Estimates, from a fitted model

For each compound: ML-estimated band gap [eV]; ML-estimated enthalpy of formation [eV/atom]
CuSb2WO7 | 1.94, -1.59
Ce₃Si₂Cl₃O₇ | 3.65, -3.38
Ga₀.₂In₁.₈ZnSe₄ | 1.91, -0.72
KScSe₂S₆ | 1.98, -0.82
Y₂PrBrO₄ | 4.91, -3.65
Al₀.₈Mn₀.₂N | 3.65, -1.39
Cs2GeSe2.2O0.8 (C2/m) | 2.46, -1.30
Na2CoSn3S8 | 1.59, -0.72